Estimated by a model fitted to DFT

Formula  Method  Remark  Ideal work of separation [J m⁻²]
NaO(10-10)/MgF2(100) stack  ML-r2SCAN+rVV10  -  0.92
Ru(0001)/Cs2PbCl6(100) stack  ML-r2SCAN+rVV10  this method failed a lab check: work of separation  0.51
Mo3Ga(111)/Fe(110) stack  ML-r2SCAN+rVV10  -  4.61
Im-3m Na(100) on Fddd TiSi2(010)  ML-r2SCAN+rVV10  -  1.24
P4/mmm BaNb7O9(001) on Pnnm PtGe2(110)  ML-r2SCAN+rVV10  -  0.97
ZrH2(101)/NbAs(001) stack  ML-r2SCAN+rVV10  -  3.17
P-31m Ta2N(11-2-1) on P6/mmm BaAg5(10-10)  ML-r2SCAN+rVV10  -  2.28
MoB2(10-14)/Sb2Te(0001) stack  ML-r2SCAN+rVV10  -  1.22
Ag(100)/Zr(0001) stack  ML-r2SCAN+rVV10  -  3.07
P63/mmc Be(0001) on P4/nmm LaCuOS(101)  ML-r2SCAN+rVV10  this method failed a lab check: work of separation  1.42
P6222 NbGe2(0001) on I-42m Cu2CdSiTe4(001)  ML-r2SCAN+rVV10  this method failed a lab check: work of separation  1.24
Ni3P(100)/HfB2(10-11) stack  ML-r2SCAN+rVV10  -  4.08
ScAl3(110)/CuAlSe2(110) stack  ML-r2SCAN+rVV10  this method failed a lab check: work of separation  1.62
V8N(100)/B6P(10-11) stack  ML-r2SCAN+rVV10  this method failed a lab check: work of separation  5
In(101)/RbIO3(11-20) stack  ML-r2SCAN+rVV10  this method failed a lab check: work of separation  0.55
TiB2(0001)/Sr2NBr(0001) stack  ML-r2SCAN+rVV10  this method failed a lab check: work of separation  1.24